formula & method & remark & result \\
\hline
Sr0.5Pb0.5TiO3/Ba0.5Sr0.5Zr0.25Sn0.75O3 on BaHf0.5Sn0.5O3(001) & an ML model of a dielectric-dependent hybrid + spin-orbit coupling & this method failed a lab check & CBM of Ba$_{0.5}$Sr$_{0.5}$Zr$_{0.25}$Sn$_{0.75}$O$_{3}$ relative to Sr$_{0.5}$Pb$_{0.5}$TiO$_{3}$ 0.91 eV \\
junction between PbTi$_{0.5}$Sn$_{0.5}$O$_{3}$ and LaScO$_{3}$ on SrTiO$_{3}$(001) & an ML model of a dielectric-dependent hybrid + spin-orbit coupling & this method failed a lab check & CBM of LaScO$_{3}$ relative to PbSn$_{0.5}$Ti$_{0.5}$O$_{3}$ 2.30 eV \\
junction between β-Al$_{0.25}$In$_{0.25}$Ga$_{1.5}$O$_{3}$ and β-Ga$_{1.25}$Al$_{0.75}$O$_{3}$ on β-AlGaO$_{3}$(001) & an ML model of a dielectric-dependent hybrid + spin-orbit coupling & this method failed a lab check & CBM of β-Al$_{0.75}$Ga$_{1.25}$O$_{3}$ relative to β-Al$_{0.25}$In$_{0.25}$Ga$_{1.5}$O$_{3}$ 0.75 eV \\
junction between PbTiO$_{3}$ and PbGe$_{0.75}$Hf$_{0.25}$O$_{3}$ on BaSn$_{0.25}$Ti$_{0.75}$O$_{3}$(001) & an ML model of a dielectric-dependent hybrid + spin-orbit coupling & this method failed a lab check & CBM of PbHf$_{0.25}$Ge$_{0.75}$O$_{3}$ relative to PbTiO$_{3}$ 0.29 eV \\